Output of a DFT surrogate for known or invented materials (not calculations)

ML-r2SCAN+U+rVV10 run on KZr2VO7 [P-3m1], (10-12) surface finished: VBM depth below vacuum = 6.68 eV
ML-r2SCAN run on K2Se2S [Pmn2_1, orthorhombic], (110) slab finished: VBM depth below vacuum = 4.10 eV
ML-r2SCAN run on AlSr3PO3 [Pmc2_1, orthorhombic], (010) slab finished: VBM depth below vacuum = 2.24 eV
ML-r2SCAN run on ThC2N4 [R-3, rhombohedral], (0001) slab finished: VBM depth below vacuum = 6.14 eV
ML-r2SCAN run on Cd2Pt3O8 [R-3m], (0001) surface finished: VBM depth below vacuum = 4.64 eV
ML-r2SCAN+rVV10 run on sodium lithium lead oxide (Na3LiPb2O6) [C2/m, monoclinic], (010) slab finished: VBM depth below vacuum = 5.43 eV
ML-r2SCAN run on PtP2 [Pa-3], (100) surface finished: VBM depth below vacuum = 5.52 eV
ML-r2SCAN run on HNaLa2V2O8 [P2_1/m, monoclinic], (001) slab finished: VBM depth below vacuum = 5.45 eV